ML-r2SCAN on a learned potential's paths gives Al migration by the interstitial mechanism in TlAlP2 [I-42d] (charge: 3, path: the easiest) an activation energy for migration of 1.29 eV.

ML-r2SCAN on a learned potential's paths gives O migration by the interstitial mechanism in Sr2CuHgO4 [P4/mmm] (charge: -2, path: the easiest) an activation energy for migration of 1.00 eV.

ML-r2SCAN+U on a learned potential's paths gives vacancy-mediated neodymium self-diffusion in monoclinic Nd2CoGeO6 [P21/c, No. 14] (ion charge: 3, path: the easiest) an activation energy for migration of 3.31 eV.

ML-HSE06 on a learned potential's paths predicts that Ta migration by the vacancy mechanism in Ta2Pd3S8 [Pbam] (charge: 1, path: the easiest) has an activation energy for migration of 1.82 eV.

ML-r2SCAN+rVV10 on a learned potential's paths predicts that Se_i migration in monoclinic NaPb2LaSnSe5 [Cm, No. 8] (path: the easiest) has an activation energy for migration of 0.49 eV.

ML-HSE06 on a learned potential's paths gives vacancy-mediated nitrogen self-diffusion in triclinic N4SeS3 [P-1, No. 2] (ion charge: 2, path: the easiest) an activation energy for migration of 0.76 eV.

ML-r2SCAN on a learned potential's paths gives Nb migration by the vacancy mechanism in TiNb7 [Im-3m] (path: the easiest) an activation energy for migration of 0.53 eV.

ML-HSE06 on a learned potential's paths gives Mg_i migration in orthorhombic MgB4 [Pnma, No. 62] (path: the easiest) an activation energy for migration of 0.28 eV.

ML-HSE06 on a learned potential's paths gives vacancy-mediated barium self-diffusion in monoclinic Ba2Sr9Zr4PdO21 [P21/c, No. 14] (ion charge: 2, path: the easiest) an activation energy for migration of 2.30 eV.

ML-HSE06 on a learned potential's paths predicts that Mg_i migration in trigonal Mg4Ta2O9 [P-3c1, No. 165] (ion charge: 2, path: the easiest) has an activation energy for migration of 2.23 eV.

ML-r2SCAN on a learned potential's paths gives Se migration by the vacancy mechanism in Pd5AlSe [P4/mmm] (path: the easiest) an activation energy for migration of 2.17 eV.

ML-r2SCAN on a learned potential's paths predicts that vacancy-mediated oxygen self-diffusion in perovskite NdScO3 (ion charge: -2, path: the easiest) has an activation energy for migration of 0.55 eV.

ML-r2SCAN on a learned potential's paths gives Sn migration by the interstitial mechanism in MnSn7 [Amm2] (path: the easiest) an activation energy for migration of 0.17 eV.

ML-HSE06 on a learned potential's paths gives Ag_i migration in orthorhombic CaAg2WS4 [Pca21, No. 29] (ion charge: 1, path: the easiest) an activation energy for migration of 0.16 eV.

ML-r2SCAN on a learned potential's paths gives vacancy-mediated calcium self-diffusion in orthorhombic Ca3Zn3Ge [Cmcm, No. 63] (path: the easiest) an activation energy for migration of 0.57 eV.

ML-r2SCAN on a learned potential's paths predicts that vacancy-mediated tellurium self-diffusion in monoclinic GaNbTe4 [C2/m, No. 12] (ion charge: -2, path: the easiest) has an activation energy for migration of 0.82 eV.

ML-r2SCAN on a learned potential's paths predicts that vacancy-mediated oxygen self-diffusion in hexagonal PO [P-6m2, No. 187] (path: the easiest) has an activation energy for migration of 0.91 eV.

ML-HSE06 on a learned potential's paths predicts that Ag_i migration in tetragonal AgInSe2 [I-42d, No. 122] (ion charge: 1, path: the easiest) has an activation energy for migration of 0.07 eV.

ML-HSE06 on a learned potential's paths predicts that Li_i migration in cubic Li3PS4 [P-43n, No. 218] (ion charge: 1, path: the easiest) has an activation energy for migration of 0.33 eV.

ML-HSE06 on a learned potential's paths predicts that Sc migration by the vacancy mechanism in ScMnRuAl [F-43m] (path: the easiest) has an activation energy for migration of 0.82 eV.

ML-HSE06 on a learned potential's paths predicts that Te_i migration in rhombohedral Y2Te3 [R-3m, No. 166] (path: the easiest) has an activation energy for migration of 0.62 eV.

ML-r2SCAN+rVV10 on a learned potential's paths predicts that In migration by the vacancy mechanism in CoIn6Bi2 [P-62m] (path: the easiest) has an activation energy for migration of 0.35 eV.

ML-HSE06 on a learned potential's paths predicts that Fe_i migration in tetragonal FeF3 [P41212, No. 92] (ion charge: 2, path: the easiest) has an activation energy for migration of 1.27 eV.

ML-r2SCAN+rVV10 on a learned potential's paths gives O_i migration in orthorhombic GeIrO4 [Cmmm, No. 65] (path: the easiest) an activation energy for migration of 0.67 eV.